Predictions of a model fitted to DFT (not calculations):

When Si vacancy in ZnBeAlSi2BN6 (space group P1) is calculated with ML-HSE06 (remark: further charges may be stable), the (0/-1) acceptor level above the valence band is 2.21 eV. We ran ML-r2SCAN on C₇H₇CoNO₆ (space group P-1, #2) and found that its mh* is 18.3 m0.